BaLaYTiNb<sub>2</sub>O<sub>11</sub> in No. 8 by ML-r²SCANh -> static permittivity 58.2
Pb<sub>6</sub>H<sub>4</sub>N<sub>2</sub>O<sub>5</sub> in No. 58 by ML-HSE -> estimated band gap 2.47 eV